Surrogate-model predictions

Within ML-predicted r²SCAN, interstitial copper diffusion in SiO2 (silicon(IV) oxide) (space group P3221) (α-quartz, +2 charge state) is found to have a migration barrier of 0.13 eV.

Within ML-predicted HSE06, the complex formed by zinc on the carbon site and germanium on the silicon site in 4H-carborundum is found to have a complex binding energy for Ge_Si^{0} + Zn_C^{2-} ⇌ (Ge_Si-Zn_C)^{2-} (positive means attraction) of -0.05 eV.

The complex formed by phosphorus on the oxygen site and hafnium on the indium site in InGaZnO4 (indium gallium zinc oxide) (space group P2/m) (alloy with ordered site occupancy) was studied in surrogate HSE06, where its complex binding energy for neutral pair from neutral constituents (positive means attraction) equals 1.27 eV.

Within estimated HSE06, the complex formed by a missing arsenic atom and phosphorus on the arsenic site in c-boron monoarsenide (remark: shallow levels aren't counted) is found to have a trap level E_t − E_v (-/0) of 1.11 eV.